Surrogate-model predictions

At the ML-estimated r2SCAN+rVV10 level, Pm-3m TaIr3(100) on Fm-3m NiO(100) (remark: this method failed a lab check: work of separation) shows a work of separation (WoS) of 1.73 J/m^2.
At the ML-estimated r2SCAN+rVV10 level, tetragonal Nb4N5 (001)/hexagonal YB2 (10-11) shows a work of separation (WoS) of 2.6 J/m^2.
At the ML-estimated r2SCAN+rVV10 level, V (110) on LiTaO3 (11−20) (remark: this method failed a lab check: a work of adhesion's change between two substrates) shows an interfacial cleavage energy of 2.83 J/m^2.
According to ML-estimated r2SCAN+rVV10, cubic TiN (100)/tetragonal Ca4Sb2O (001) (remark: this method failed a lab check: work of separation) has a work of separation (WoS) of 0.68 J/m^2.
According to ML-estimated r2SCAN+rVV10, Ce(001) on C(111) (diamond structure) (remark: this method failed its lab check) has an interfacial cleavage energy of 2.12 J/m^2.
At the ML-estimated r2SCAN+rVV10 level, Pt (001) on rutile-type GeO2 (101) (remark: this method failed a lab check: a work of adhesion's change between two substrates) shows an interfacial cleavage energy of 1.68 J/m^2.
At the ML-estimated r2SCAN+rVV10 level, cubic Yb (111)/W (111) [Im-3m] shows a work of separation (WoS) of 2.67 J/m^2.
According to ML-estimated r2SCAN+rVV10, cubic HfW2 (110)/monoclinic CuAl (10-1) has a work of separation (WoS) of 4.2 J/m^2.
According to ML-estimated r2SCAN+rVV10, Pnma LaGaO3(100) on Fm-3m LaN(100) has a work of separation (WoS) of 1.03 J/m^2.
At the ML-estimated r2SCAN+rVV10 level, orthorhombic Nb2B3 (010)/cubic NbC (100) shows a work of separation (WoS) of 5.17 J/m^2.
At the ML-estimated r2SCAN+rVV10 level, tetragonal YB4 (100)/orthorhombic BaCu2Se2 (101) (remark: this method failed a lab check: work of separation) shows a work of separation (WoS) of 2.26 J/m^2.
At the ML-estimated r2SCAN+rVV10 level, tetragonal Zr3Te (100)/rhombohedral Zr3O (10-11) shows a work of separation (WoS) of 3.17 J/m^2.
At the ML-estimated r2SCAN+rVV10 level, Pm-3m TbZn(100) on C2/c PrNbO4(22-1) (remark: this method failed a lab check: work of separation) shows a work of separation (WoS) of 2.01 J/m^2.
According to ML-estimated r2SCAN+rVV10, Sn (100) on NiSi2 (110) (remark: this method has passed no lab check, and failed one on pairs that react) has an interfacial cleavage energy of 1.29 J/m^2.
According to ML-estimated r2SCAN+rVV10, cubic SrMg (100)/cubic NaI (100) (remark: this method failed a lab check: work of separation) has a work of separation (WoS) of 0.28 J/m^2.
According to ML-estimated r2SCAN+rVV10, cubic Co2MnSi (110)/hexagonal Zr3Al3C5 (0001) has a work of separation (WoS) of 3.07 J/m^2.
According to ML-estimated r2SCAN+rVV10, cubic RbH (100)/monoclinic In2Ge2O7 (010) has a work of separation (WoS) of 1.47 J/m^2.
According to ML-estimated r2SCAN+rVV10, rhombohedral B6As (01-12)/cubic PbTiO3 (110) has a work of separation (WoS) of 2.23 J/m^2.
At the ML-estimated r2SCAN+rVV10 level, P213 CoSi(110) on Fm-3m ZrO2(110) (remark: this method failed a lab check: work of separation) shows a work of separation (WoS) of 1.5 J/m^2.
At the ML-estimated r2SCAN+rVV10 level, cubic LaCd (110)/cubic CuAu3 (110) shows a work of separation (WoS) of 3.27 J/m^2.
At the ML-estimated r2SCAN+rVV10 level, rhombohedral Ga3PO7 (11-20)/tetragonal Ca4As2O (101) shows a work of separation (WoS) of 2.49 J/m^2.
According to ML-estimated r2SCAN+rVV10, tetragonal MnIr (101)/cubic BAs (110) (remark: this method failed a lab check: work of separation) has a work of separation (WoS) of 2.56 J/m^2.
According to ML-estimated r2SCAN+rVV10, hexagonal Ti5Si3 (0001)/hexagonal Ho (0001) has a work of separation (WoS) of 3.15 J/m^2.
At the ML-estimated r2SCAN+rVV10 level, Im-3m W(110) on P21/c Ca3WO6(010) (remark: this method failed a lab check: work of separation) shows a work of separation (WoS) of 2.26 J/m^2.
According to ML-estimated r2SCAN+rVV10, Pm-3m TmIn3(111) on Fm-3m Au(111) has a work of separation (WoS) of 2.22 J/m^2.
At the ML-estimated r2SCAN+rVV10 level, P63/mmc Ho(0001) on Im-3m Na(110) shows a work of separation (WoS) of 1.04 J/m^2.
At the ML-estimated r2SCAN+rVV10 level, cubic LaSn3 (111)/hexagonal Pt2B (0001) shows a work of separation (WoS) of 2.97 J/m^2.
At the ML-estimated r2SCAN+rVV10 level, cubic LaPd3 (110)/cubic Cs2TeCl6 (110) (remark: this method failed a lab check: work of separation) shows a work of separation (WoS) of 1.7 J/m^2.
According to ML-estimated r2SCAN+rVV10, cubic ScAl3 (110)/cubic BN (110) (remark: this method failed a lab check: work of separation) has a work of separation (WoS) of 1.42 J/m^2.
At the ML-estimated r2SCAN+rVV10 level, cubic Rh (110)/cubic Xe (111) (remark: this method failed a lab check: work of separation) shows a work of separation (WoS) of 0.36 J/m^2.
At the ML-estimated r2SCAN+rVV10 level, cubic YIr2 (111)/orthorhombic Cr3C (010) shows a work of separation (WoS) of 4.82 J/m^2.
According to ML-estimated r2SCAN+rVV10, Pm-3n V3Sn(110) on Pm-3m Ni3Si(110) has a work of separation (WoS) of 6.24 J/m^2.